{"compound": "Ag₃Co₂Ni", "space_group": "Cmmm, orthorhombic", "method": "ML-r²SCAN", "density of states at the Fermi level [per eV per atom]": 0.493}
{"compound": "Al₂Zn₄CuPd₂", "space_group": "C2/m, monoclinic", "method": "ML-r²SCAN", "interband imaginary permittivity ε″ at 1.5 eV": 23.5}